Formula, Symmetry, System, Method, Remark, Result
SrN2O6 (100)/cubic CdS (100) heterojunction, -, -, ML-r²SCAN+rVV10 with HSE06 band edges, -, valence-band offset (SrN2O6 minus CdS) -3.13 eV
(100) K2CuAuO2 surface, F222, -, ML-r²SCAN+U, -, IP 3.20 eV
ScIr/InAs (001) contact, -, -, ML-r2SCAN, -, specific interfacial energy 0.41 J m⁻²
BeTa2SiO8, I-4m2, "Si and Ta on each other's sites, charge: 0", ML-r2SCAN, -, total energy change on exchanging the positions of two nearby atoms 3.01 eV
ordered Li2HgGeSe1.5S3.5, P-1, -, ML-HSE06, -, predicted E_g 2.46 eV
Hf4Ta3Ti6Co2Pd3, P3121, -, ML-r²SCAN+rVV10, -, bulk modulus B 161 GPa
NbV2Al4, I4/mmm, (312) surface, ML-PBEsol, -, E_vac − E_F 4.27 eV
Ni3Zn/amorphous SiO2, -, -, ML-r2SCAN, a learned potential made the glass, rigid work of separation 0.55 J m⁻²
W6OBr3N7, Pmc21, -, ML-r²SCAN+rVV10, -, shear elastic modulus 50 GPa
Ba2CrWO6, R-3m, -, ML-r²SCAN+U and HSE06, -, ε_∞ 5.26
As23Sb33S44 glass, -, -, ML-r2SCAN, a learned potential made the glass, DC dielectric constant 18.9
Ba2Mg(OH)6, P21/c, -, ML-r2SCAN, -, effective mass (holes) 6.3 mₑ
Ti5Ge3/InGaP2 (110) contact, -, -, ML-r2SCAN, -, specific interfacial energy 0.15 J m⁻²
AgGa5Te8, P-42m, -, ML-r²SCAN+rVV10, -, shear elastic modulus 18.9 GPa
antimony, Fm-3m, dilute Al dopant, ML-r2SCAN, -, enthalpy of solution from the pure element 0.01 eV
RhSn2 on GaP(110), -, -, ML-r2SCAN, -, specific interfacial energy 0.95 J m⁻²
(010) CsIn3Sn6Pt2 surface, Amm2, -, an ML model of the study of adsorption in HSE06+D4 (starting from r²SCAN's structures), -, energy of adsorption of CH3 from the D4-corrected HSE06 hybrid functional 0.59 eV
amorphous Fe78Co7P12Si3, -, -, ML-r2SCAN, a learned potential made the glass, gravimetric density 7.32 g/cm³
(001) Pd3Zr2S2 surface, C2/m, -, ML-RPBE, -, RPBE-calculated carbon adsorption energy ΔE_C* 3.12 eV
Sc2GeTe4, C2/m, -, ML-r²SCAN+rVV10, -, electron effective mass m* 0.39 mₑ
Si0.53La0.35Ta0.12O1.667N0.145 glass, -, -, ML-r2SCAN, a learned potential made the glass, predicted E_g (with band tails) 3.73 eV
SrCa5O6, C2/m, Li on Sr's site, ML-DD-RSH-CAM, further charges may be stable, (0/−1) level relative to the valence band maximum 1.77 eV
TiWO5, C2/c, (11-2) surface, ML-r2SCAN, -, surface formation energy 0.55 J m⁻²
Ba6ScIn2I3O9, P4/nmm, -, ML-r2SCAN, without LO-TO splitting, highest Γ-point phonon frequency 666 cm-1
Al0.53Y0.47O1.245N0.17 glass, -, -, ML-HSE06, a learned potential made the glass, predicted E_g (with band tails) 4.28 eV
Ag2HgSnS4, I-4, N_S, ML-HSE06, further charges may be stable, (+1/0) level relative to the valence band maximum 0.08 eV
C20H28Tl2O26Zn, C2/m, -, ML-r²SCAN+rVV10, -, effective mass (holes) 6.3 mₑ
Bi (0001)–Li-terminated γ-LiAlO2-structured LiAlO2 (101) interface, -, -, ML-r²SCAN+rVV10 with HSE06 band edges, -, n-SBH 3.41 eV
Ag6AlSb, P4/mmm, -, ML-r2SCAN, -, unscreened plasma frequency 6.38 eV
Na4Al4Ge12Si7, I-43m, -, ML-r2SCAN, -, bulk modulus B 64 GPa
PdCuAu3, C2/m, -, ML-r2SCAN, -, predicted E_g 0.00 eV
C10H6CdN12, I41/amd, (110) surface, ML-r2SCAN, -, surface formation energy 0.13 J m⁻²